Values estimated by a neural network

With ML-r2SCAN, we obtain for a neutral missing tellurium atom (VTe) in DyAsTe in Pnma (Te-rich) a formation energy E_f of 2.78 eV.

Calculations on (SiO2)0.71(PbO)0.2(GeO2)0.09 glass with ML-r2SCAN (remark: a learned potential made the glass) yield a static k value of 6.41.